According to ML-PBEsol+SOC, Mg5Sc2N3 (#225) has a resistivity at 300 K of 13.8 μΩ cm.
According to ML-r2SCAN+rVV10 with HSE06 band edges, 2H-AgAlO2 (10-10) on orthorhombic Si2CN4 (100) has a valence offset (film less substrate) of -0.02 eV.